Estimates from a network trained on simulations for real and hypothetical materials (not simulated directly).

| formula | symmetry | theory | volume-normalized absorption cross section of a small nanosphere in water (400–700 nm) [μm²/μm³] |
|---|---|---|---|
| Sr2Pd6Si | P-3m1 | ML-r2SCAN meta-GGA | 19 |